At the ML-DFT (r2SCAN) level, Ba3Tm2O5Cl2 (I4/mmm) shows a vibrational free energy at 100 K of 36.6 meV/atom.
At the ML-DFT (r2SCAN) level, NiPt2Au2Zn (No. 167) shows an ε″ (interband, 1 eV) of 41.5.
At the ML-r2SCAN+rVV10 level, Zn3GeTe2 (No. 99) shows an ε″ (interband, 5 eV) of 10.1.
According to ML-r2SCAN+rVV10, CdBiAs (No. 160) has a mean sound velocity vm of 1.51 km/s.
According to ML-r2SCAN+rVV10, CuAu(101) on B-ended ScB2(11−21) (aluminium diboride structure) has an interfacial spacing d of 1.57 Å.
At the ML-DFT (r2SCAN) level, BaSc2CaPt (No. 123) shows an optical reflectivity R at 650 nm of 51.3 %.
At the ML-DFT (r2SCAN) level, Ga2B3 (No. 14) shows a V/N of 12.1 A^3/atom.
According to ML-DFT (r2SCAN), Cs2LaNb5O15 (No. 127) has an electron DOS mass mde of 1.59 m_e.